Surrogate-model predictions

compound; space group; case; theory; remark; result
monoclinic ZrO2; -; interstitial Co next to interstitial K; ML-predicted HSE06; -; binding energy in the neutral charge state 0.73 eV
La2O3; P-3m1; C migration by the interstitial mechanism, hexagonal, charge 0; ML-r2SCAN; -; migration barrier 1.6 eV
diamond cubic Si; Fd-3m; Se_Si-K_i pair; ML-HSE06; -; binding energy associated with Se_Si(+1) + K_i(+1) → Se_Si–K_i(+2) -0.14 eV
wurtzite GaN; -; complex of Li at a Ga site and Nb at a Ga site; ML-HSE06; -; neutral complex dissociation energy 5.29 eV
polar orthorhombic HfO2; -; 1NN complex of interstitial Mn with S substituting for O; estimated HSE06; -; neutral-state association energy 0.41 eV
beta-Ga2O3; -; Mg on Ga's site next to P on O's site; ML-predicted HSE06; -; binding energy when E_F lies at the conduction band's bottom -0.89 eV
zinc-blende BAs; -; vacancy-mediated Ca_B (V_B partner) in the +2 charge state; ML-predicted r2SCAN; -; migration barrier 3.6 eV
ZnO; -; +3 state of the interstitial N atom, wurtzite; estimated HSE06; -; activation energy for migration 1.64 eV
Mo; Im-3m; vacancy-mediated Te_Mo (V_Mo partner), bcc; estimated r2SCAN; -; activation energy for migration 1.72 eV
theta-Al2O3; C2/m; Cd on Al's site next to a vacancy of Al; estimated HSE06; shallow levels aren't counted; -3/-4 ionization level above the VBM 3.03 eV
ZnSe; -; +2 state of diffusing Sn interstitials, zinc-blende; ML-estimated HSE06; -; migration barrier 1.02 eV
cubic diamond (C); -; carbon vacancy paired with interstitial cobalt; surrogate HSE06; shallow levels aren't counted; ε(0/-1) referenced to the valence band edge 2.47 eV
diamond-cubic Ge; Fd-3m; C on Ge's site next to Pd on Ge's site; estimated HSE06; -; binding energy for C_Ge(0) + Pd_Ge(0) → C_Ge–Pd_Ge(0) 0.46 eV
wurtzite AlN; P63mc; Sb_Al-Y_Al pair; surrogate HSE06; shallow levels aren't counted; energy of the +2/0 transition above the valence band top 3.53 eV
GeO2; P42/mnm; Fe interstitial, q = +2, rutile; estimated r2SCAN; -; activation energy for migration 0.81 eV
tetragonal SrTiO3; I4/mcm; Sc on Sr's site next to interstitial vanadium (V, which isn't a vacancy); ML-estimated HSE06; -; binding energy (positive if they attract) (Sc_Sr(0) + vanadium_i(0) → Sc_Sr–vanadium_i(0)) 0.53 eV
hafnon (HfSiO4); -; nearest-neighbor pair of an Y atom occupying a Hf site and In on the Si site; ML-HSE06; shallow levels aren't counted; E(-1/-2) − E_VBM 1.26 eV
crystalline InGaZnO4, with Ga and Zn ordered in rows; -; Ta in interstitial configuration carrying total charge +3; ML-predicted r2SCAN; -; activation energy for migration 1.11 eV
hcp Co; -; O_Co bound to a nearest-neighbour Co vacancy; surrogate r2SCAN; -; migration barrier 0.77 eV
NiSi; Pnma; In on Si moving with a neighbouring V_Si, orthorhombic; ML-estimated r2SCAN; -; rate-limiting migration barrier 1.89 eV
α-SnO; P4/nmm; Si_Sn substitutional defect paired with substitutional Si on the Sn site at nearest-neighbour distance; estimated HSE06; -; complex binding energy with E_F at the valence band's top 0.16 eV
CaF2; Fm-3m; Cl_i interstitial paired with a Co_i interstitial; surrogate HSE06; -; binding energy (positive if they attract) (Cl_i(-1) + Co_i(-1) → Cl_i–Co_i(-2)) 0.05 eV
zinc-blende SiGe; -; interstitial Be next to one Ni atom in an interstitial position, an ordered alloy; ML-predicted HSE06; -; binding energy (attraction positive) for Be_i(+2) + Ni_i(0) → Be_i–Ni_i(+2) 0.21 eV
SnO2; -; Pd(i) in charge state +4, rutile; ML-estimated r2SCAN; -; long-range migration barrier 1.52 eV
CuAu-I ordered InGaAs2; P-4m2; P-on-Ga substitution immediately neighbouring a single N interstitial, an ordered alloy; ML-HSE06; -; binding energy of the complex formed via P_Ga(+1) + N_i(0) → P_Ga–N_i(+1) 1.42 eV
bulk 2H-WS2; -; one F atom in place of a host S atom paired with an extra S atom between lattice sites at nearest-neighbour distance; surrogate HSE06; -; Fermi-level-dependent binding energy at the valence band's top 0.65 eV
HfZrO4; Pc; nearest-neighbor pair of strontium replacing a zirconium atom and substitutional manganese on the zirconium sublattice, an ordered alloy; ML-predicted HSE06; -; binding energy associated with Mn_Zr(+1) + Sr_Zr(0) → Mn_Zr–Sr_Zr(+1) 0.69 eV
3C-SiC; -; Ga-on-C substitution in the first coordination shell of the Si vacancy; ML-predicted HSE06; -; energy lowering upon pairing, Ga_C(+2) + v_Si(0) → Ga_C–v_Si(+2) 3.69 eV
zircon, ZrSiO4; -; interstitial Mn atom next to the V_O defect; surrogate HSE06; -; binding energy (positive if they attract) (between neutral defects) 1.21 eV
zinc-blende InP; -; Ga at a site normally held by P next to substitutional P on the In site; surrogate HSE06; -; reaction energy gain for Ga_P(-1) + P_In(+1) → Ga_P–P_In(0) 2.19 eV
rock-salt zirconium mononitride; -; vacancy-mediated vanadium diffusion on the Zr sublattice; ML-predicted r2SCAN; -; migration barrier 3.82 eV
α-quartz SiO2; P3221; B_Si-V_Si complex; estimated HSE06; shallow levels aren't counted; +1/0 transition level relative to the CBM (downward) 7.08 eV